Crystal & Space group & Theory & Result \\
\hline
K₃Sb₃O₆(BO₃)₂ & P6̄2m & ML-DFT-r2SCAN & maximum squared thickness-shear coupling factor 0.2 % \\
ScPt₂Ge (scandium platinum germanide) & R3̄m & ML-DFT-r2SCAN & universal elastic anisotropy (AU) 1.32 \\
Zr₂MnNiIr₂Al₂ & P4̄m2 & ML-DFT-r2SCAN & cohesive energy per atom with spin-orbit coupling (SOC) 5.64 eV/atom \\
Ta₆IrGe (tantalum iridium germanide) & Pm3̄ & ML-DFT-r2SCAN & interband ε2 at 1 eV 40.8 \\
Ta₈Pt₂C₇ (tantalum platinum carbide) & P4/mmm & ML-DFT-r2SCAN & bandwidth of hyperbolic dispersion 0.000 eV \\
Ba₈NiGe₂ (barium nickel germanide) & C2/m & ML-r2SCAN+rVV10 & spin polarization at EF 14 % \\
NiAu3 & Fm-3m & ML-DFT-r2SCAN & ρ0 × λ 11.6 ×10⁻¹⁶ Ω m² \\
C18H20N4O8 & P-1 & ML-r2SCAN+rVV10 & hole DOS effective mass 8.8 mₑ \\
Sn₃As₄ (tin arsenide) & P4̄3m & ML-DFT-r2SCAN & highest longitudinal piezoelectric constant e 0.25 C/m² \\
Cu₃SbS₄ & I4̄2m & ML-r2SCAN+rVV10 & density ρ 4.76 g/cm³ \\
GaPdSi₆ (gallium palladium silicide) & C2/m & ML-DFT-r2SCAN & ε2 at 633 nm 16.6 \\
Cmc21 Si2N2O(110) on P-1 HfZrO4(001) [baddeleyite (001)], fit 2 & - & ML-r2SCAN+rVV10 & d_min (film–substrate) 1.63 angstrom \\
C10H12I2CuO6 & C2/c & ML-r2SCAN+rVV10 shifted to the HSE06 gap & direct contribution to the absorption coefficient at 589 nm 0.0 per μm \\
KAl4Zn2AgTe9 & P4/nmm & ML-r2SCAN+rVV10 and r2SCAN & conduction-band polaron mass 0.399 mₑ \\
HfTi2Zn3In6N12 & I-42m & ML-DFT-r2SCAN & highest thickness coupling coefficient k_t² 0.67 % \\
KZn2(BO3)Cl2 & R32 & ML-DFT-r2SCAN & zero-point energy (ZPE) 66.6 meV/atom \\